Estimates for ideal, clean interfaces

Within ML-r2SCAN+rVV10, V8N(110)/AgAlO2(10-10) (remark: this method failed a lab check: work of separation) is found to have an interface separation energy of 3.25 J m-2. Fm-3m Th(100) on P213 FeSi(100) was studied in ML-r2SCAN+rVV10 (remark: this method failed a lab check: work of separation), where its interface separation energy equals 3.77 J m-2. Within ML-r2SCAN+rVV10, the Al3Sc(111)/SrF2(110) (fluorite type) interface (remark: this method failed a lab check: a work of adhesion's change between two substrates) is found to have a work of interfacial separation per unit area of 0.5 J m-2. Ru(0001)/YPt3(110) was studied in ML-r2SCAN+rVV10, where its interface separation energy equals 4.31 J m-2. Within ML-r2SCAN+rVV10, TaMoN(001)/Ni3Si(110) is found to have an interface separation energy of 2.75 J m-2. DyH2(110)/Rh(110) was studied in ML-r2SCAN+rVV10, where its interface separation energy equals 3.58 J m-2. CoSn2(101)/Ta2C(10-10) was studied in ML-r2SCAN+rVV10, where its interface separation energy equals 3.75 J m-2. Within ML-r2SCAN+rVV10, Cmc21 WP2(111) on Cmcm YGe3(021) is found to have an interface separation energy of 2 J m-2. I4/mmm Pt2Si(112) on P63/mmc MoSe2(0001) was studied in ML-r2SCAN+rVV10 (remark: this method failed a lab check: work of separation), where its interface separation energy equals 0.66 J m-2. Li(110)/PdCoO2(01-12) was studied in ML-r2SCAN+rVV10, where its interface separation energy equals 2.63 J m-2. Within ML-r2SCAN+rVV10, Al(110)/Ta2Se3(10-1) is found to have an interface separation energy of 0.76 J m-2. Nb3Si2(100)/TiSi2(010) (Fddd) was studied in ML-r2SCAN+rVV10, where its interface separation energy equals 3.57 J m-2. Within ML-r2SCAN+rVV10, Ir2Si(001)/Pt5Se4(001) is found to have an interface separation energy of 2.02 J m-2. CoSi2(110)/LaOS(201) was studied in ML-r2SCAN+rVV10 (remark: this method failed a lab check: work of separation), where its interface separation energy equals 1.31 J m-2. Sr(001) on VC(001) (rock salt structure) was studied in ML-r2SCAN+rVV10 (remark: this method has passed no lab check, and failed one on pairs that react), where its work of interfacial separation per unit area equals 1.5 J m-2. AlPO4(0001)/LiCoO2(0001) was studied in ML-r2SCAN+rVV10, where its interface separation energy equals 2.37 J m-2. Within ML-r2SCAN+rVV10, the Pd(001)/Ta2C(01−12) (anti-CdI2 type) interface (remark: this method has passed no lab check, and failed one on pairs that react) is found to have a work of interfacial separation per unit area of 4.48 J m-2. Mo5Ge3(100)/ThGe(100) was studied in ML-r2SCAN+rVV10, where its interface separation energy equals 2.07 J m-2. the Zn(0001)/Al-terminated LiAlO2(101) (γ-LiAlO2 type) interface was studied in ML-r2SCAN+rVV10 (remark: this method failed a lab check: a work of adhesion's change between two substrates), where its work of interfacial separation per unit area equals 0.79 J m-2. Within ML-r2SCAN+rVV10, Mg(0001)/4H SiC(0001)B (remark: this method failed a lab check: work of separation) is found to have an interface separation energy of 2.97 J m-2. Within ML-r2SCAN+rVV10, CuSe2(010)/BaMoO3(111) is found to have an interface separation energy of 2.43 J m-2. PtCoO2(01-12)/Ni(100) was studied in ML-r2SCAN+rVV10, where its interface separation energy equals 3.22 J m-2. the Pt3Sn(111)/Li2SiO3(100) (lithium metasilicate type) interface was studied in ML-r2SCAN+rVV10 (remark: this method failed a lab check: a work of adhesion's change between two substrates), where its work of interfacial separation per unit area equals 0.58 J m-2. hexagonal CdS(0001)B/CaAgAs(10-10) was studied in ML-r2SCAN+rVV10, where its interface separation energy equals 1.33 J m-2.